Within ML-r²SCAN, aluminum containing dissolved niobium at 800 kelvin is found to have a free energy of solute segregation to grain boundaries of -0.36 eV. silver containing dissolved hafnium at 400 kelvin was studied in ML-r²SCAN, where its free energy of solute segregation to grain boundaries equals -0.13 eV. Within ML-r²SCAN, ruthenium containing dissolved indium at 700 kelvin is found to have a free energy of solute segregation to grain boundaries of -0.73 eV. Within ML-r²SCAN, rhodium containing dissolved hafnium at 600 kelvin is found to have a free energy of solute segregation to grain boundaries of -0.35 eV. Within ML-r²SCAN, La in Ag at 500 K is found to have a free energy of solute segregation to grain boundaries of -0.96 eV. Within ML-r²SCAN, Sc in Cu at 500 K is found to have a free energy of solute segregation to grain boundaries of -0.84 eV. Within ML-r²SCAN, nickel containing dissolved germanium at 700 kelvin is found to have a free energy of solute segregation to grain boundaries of -0.37 eV. Y in Rh at 600 K was studied in ML-r²SCAN, where its free energy of solute segregation to grain boundaries equals -1.20 eV. Within ML-r²SCAN, platinum containing dissolved carbon at 800 kelvin is found to have a free energy of solute segregation to grain boundaries of -0.32 eV. In solute in hcp Co at 900 K was studied in ML-r²SCAN, where its free energy of solute segregation to grain boundaries equals -0.58 eV. nickel containing dissolved phosphorus at 750 kelvin was studied in ML-r²SCAN, where its free energy of solute segregation to grain boundaries equals -1.02 eV. Within ML-r²SCAN, tantalum containing dissolved hafnium at 750 kelvin is found to have a free energy of solute segregation to grain boundaries of -0.44 eV. Within ML-r²SCAN, molybdenum containing dissolved zinc at 800 kelvin is found to have a free energy of solute segregation to grain boundaries of -0.54 eV. Within ML-r²SCAN, P in Cu at 550 K is found to have a free energy of solute segregation to grain boundaries of -0.87 eV. Within ML-r²SCAN, Y in Cu at 750 K is found to have a free energy of solute segregation to grain boundaries of -1.42 eV. O in Cu at 650 K was studied in ML-r²SCAN, where its free energy of solute segregation to grain boundaries equals -0.83 eV. Within ML-r²SCAN, tungsten containing dissolved hydrogen at 450 kelvin is found to have a free energy of solute segregation to grain boundaries of -1.46 eV. molybdenum containing dissolved palladium at 400 kelvin was studied in ML-r²SCAN, where its free energy of solute segregation to grain boundaries equals -1.21 eV. copper containing dissolved fluorine at 500 kelvin was studied in ML-r²SCAN, where its free energy of solute segregation to grain boundaries equals -0.97 eV. rhodium containing dissolved fluorine at 600 kelvin was studied in ML-r²SCAN, where its free energy of solute segregation to grain boundaries equals -1.39 eV. Within ML-r²SCAN, copper containing dissolved phosphorus at 450 kelvin is found to have a free energy of solute segregation to grain boundaries of -0.89 eV. Within ML-r²SCAN, aluminum containing dissolved rhodium at 750 kelvin is found to have a free energy of solute segregation to grain boundaries of -0.51 eV. Within ML-r²SCAN, copper containing dissolved calcium at 500 kelvin is found to have a free energy of solute segregation to grain boundaries of -1.39 eV. aluminum containing dissolved niobium at 750 kelvin was studied in ML-r²SCAN, where its free energy of solute segregation to grain boundaries equals -0.37 eV. aluminum containing dissolved cadmium at 750 kelvin was studied in ML-r²SCAN, where its free energy of solute segregation to grain boundaries equals -0.37 eV. aluminum containing dissolved oxygen at 400 kelvin was studied in ML-r²SCAN, where its free energy of solute segregation to grain boundaries equals -0.37 eV. titanium containing dissolved bismuth at 700 kelvin was studied in ML-r²SCAN, where its free energy of solute segregation to grain boundaries equals -0.38 eV. Within ML-r²SCAN, Mo in Ti at 850 K is found to have a free energy of solute segregation to grain boundaries of -0.41 eV. Within ML-r²SCAN, cobalt containing dissolved oxygen at 800 kelvin is found to have a free energy of solute segregation to grain boundaries of -1.00 eV. nickel containing dissolved tantalum at 550 kelvin was studied in ML-r²SCAN, where its free energy of solute segregation to grain boundaries equals -0.51 eV. Cd in Al at 550 K was studied in ML-r²SCAN, where its free energy of solute segregation to grain boundaries equals -0.38 eV. Within ML-r²SCAN, gold containing dissolved tin at 450 kelvin is found to have a free energy of solute segregation to grain boundaries of -0.35 eV.